Machine-learning estimates, not calculations

Crystal	Theory	Remark	Work of separation [J/m²]
Pm-3m TbZn(100) on Pnma NaMgF3(010)	surrogate r²SCAN+rVV10	this method failed a lab check: work of separation	0.94
film of cubic PbS(110) on cubic RbAu(100)	surrogate r²SCAN+rVV10	-	0.72
R-3m BaTiF6(10-10) on R-3c Ga2O3(01-12)	surrogate r²SCAN+rVV10	-	0.63
Fm-3m Mg2Si(110) on P63/mmc Sc2O2S(0001)	surrogate r²SCAN+rVV10	-	0.86
film of monoclinic NdPO<sub>4</sub>(010) on cubic BaS(100)	surrogate r²SCAN+rVV10	-	0.46
film of tetragonal Nb<sub>4</sub>N<sub>5</sub>(001) on bcc Cr(100)	surrogate r²SCAN+rVV10	-	2.53
film of orthorhombic PtGe<sub>2</sub>(110) on cubic LaMg<sub>2</sub>(100)	surrogate r²SCAN+rVV10	-	2.84
film of cubic FeCo(110) on cubic Pd<sub>3</sub>Sn(111)	surrogate r²SCAN+rVV10	-	3.44
film of rhombohedral Ni<sub>3</sub>S<sub>2</sub>(10-11) on cubic TaIr<sub>3</sub>(111)	surrogate r²SCAN+rVV10	-	2.68
Zn(0001) on a SrMoO<sub>4</sub>(112) substrate	surrogate r²SCAN+rVV10	this method failed a lab check: a work of adhesion's change between two substrates	0.43
film of orthorhombic IrGe(001) on orthorhombic GeSe(100)	surrogate r²SCAN+rVV10	this method failed a lab check: work of separation	0.99
Pd(111) on a W<sub>5</sub>Si<sub>3</sub>(101) substrate	surrogate r²SCAN+rVV10	this method has passed no lab check, and failed one on pairs that react	4.65